{"compound": "BaSrTiSe4", "space_group": "P21/m", "system": "(010) surface, from the bulk band edges", "method": "ML-hybrid DFT (HSE06)", "ionization potential [eV]": 6.3}
{"compound": "MgCuBi", "space_group": "P63mc, #186", "method": "ML-DFT (PBEsol)", "bulk modulus K [GPa]": 64}
{"compound": "AlGaSb (Al content 37.5%)/AlAs heterostructure, coherently strained to (001)-oriented In0.8125Al0.1875As", "method": "ML-HSE06 with spin–orbit coupling", "remark": "this method failed a lab check", "conduction band discontinuity ΔEc (positive if higher in AlAs) [eV]": -0.5}
{"compound": "B51Ca10W39 glass", "method": "ML-DFT (r2SCAN)", "remark": "a learned potential made the glass", "dens. [g cm⁻³]": 10.6}
{"compound": "YbZn4Cr3RuRh6", "space_group": "P-1, #2", "method": "ML-DFT (r2SCAN)", "shear modulus μ [GPa]": 68}
{"compound": "Sr3SiO5(110) [P4/ncc]/Bi2MoO6(120) [Pca21] heterostructure", "method": "ML-r2SCAN+rVV10 with HSE06 band edges", "valence band discontinuity ΔEv (positive if higher in Sr3SiO5) [eV]": 0.9}
{"compound": "Si0.87La0.11Ti0.02O1.945 glass", "method": "an ML model of a learned potential", "dens. [g cm⁻³]": 2.6}
{"compound": "RbAuF4", "space_group": "I4/mcm, #140", "method": "ML-DFT (r2SCAN)", "ε∞": 2.3}
{"compound": "Al5Mn4Rh", "space_group": "P4/mmm, #123", "method": "ML-DFT (r2SCAN)", "predicted electronic band gap [eV]": 0.0}
{"compound": "InAs0.9375Sb0.0625/InAs0.1875P0.8125 on InP(110)", "method": "ML-HSE06 with spin–orbit coupling", "remark": "this method failed a lab check", "conduction band discontinuity ΔEc (positive if higher in InAs0.1875P0.8125) [eV]": 0.3}
{"compound": "MgAlH5", "space_group": "P21/c, #14", "method": "ML-DFT (r2SCAN)", "predicted electronic band gap [eV]": 3.6}
{"compound": "Na(ClO2)F2", "space_group": "Cmcm, #63", "system": "(023) surface plane", "method": "ML-r2SCAN+rVV10", "specific surface energy [J/m²]": 0.2}
{"compound": "In3SeS4", "space_group": "Cm, #8", "method": "ML-DFT (r2SCAN)", "shear modulus μ [GPa]": 14}
{"compound": "YIr on InAs(110)", "method": "ML-DFT (r2SCAN)", "specific interface energy γi [J/m²]": -0.3}
{"compound": "La3Hf4Ti3N6", "space_group": "P3m1", "method": "ML-DFT (r2SCAN)", "predicted electronic band gap [eV]": 0.0}
{"compound": "ZnAl2SnAs4", "space_group": "I-4, #82", "method": "ML-hybrid DFT (HSE06)", "predicted electronic band gap [eV]": 1.6}